Surrogate-model predictions

Q: What does surrogate r2SCAN+rVV10 give for the Y2C(10-14)/Ag(100) interface?
A: The work of separation is 1.8 J/m².

Task: estimate the surrogate r2SCAN+rVV10 result for the TaBO4(110)/CaAl4O7(100) interface.
Answer: work of separation 1.5 J/m²